Estimates, from a fitted model

Columns: ML-estimated elastic constant C13 [GPa]; ML-estimated formation enthalpy [eV/atom]; ML-estimated Young modulus [GPa]
YB<sub>2</sub>CSe<sub>2</sub> = 24.3 -0.82 97
Mn<sub>0.98</sub>Mg<sub>0.0095</sub>Zn<sub>0.0005</sub>Ca<sub>0.01</sub>CO<sub>3</sub> = 76 -1.86 117
MgSiS<sub>3</sub> = 21.2 -1.21 74
K0.04Na0.96LiSO4 = 27.4 -2.10 55
cobalt(III) chloride = 13.5 -0.87 35.1
Nd<sub>2</sub>Zn<sub>6</sub>Cd<sub>5</sub> = 50 -0.30 96
RbYbF<sub>4</sub> (I4<sub>1</sub>/a) = 25.4 -3.88 62
As<sub>4</sub>C<sub>3</sub> = 13.7 0.63 26.5
aluminum vanadate = 86 -2.80 179
Fe<sub>0.55</sub>Pd<sub>0.45</sub> = 144 -0.11 183
TlYSe<sub>2</sub> = 28.2 -1.53 60
CaIF = 13.9 -3.03 36.2
Mn<sub>0.2</sub>Co<sub>3.8</sub>P<sub>2</sub>O<sub>9</sub> = 89 -2.00 115
K<sub>3</sub>BaSm<sub>3</sub>IF<sub>13</sub> = 30.8 -3.80 58